# Machine-learning estimates (not simulated directly)

| compound | functional | shortest interatomic distance across the interface [Å] |
|---|---|---|
| orthorhombic InBr(110) on hexagonal CdSe(10-10) | ML-r2SCAN+rVV10 | 2.75 |
| benitoite-type BaTiSi3O9(11-20) on tetragonal ZrSiSe(001) | ML-r2SCAN+rVV10 | 2.14 |
| orthorhombic YF3(101) on hexagonal WSe2(0001) | ML-r2SCAN+rVV10 | 2.95 |
| cubic TiN(100) on hexagonal AuSn(10-10) | ML-r2SCAN+rVV10 | 2.46 |